Machine-learning estimates, not calculations

We ran ML-r2SCAN on migration of interstitial ruthenium in InP in F-43m (zinc-blende, charge +1) and found that its rate-limiting migration barrier is 0.81 eV.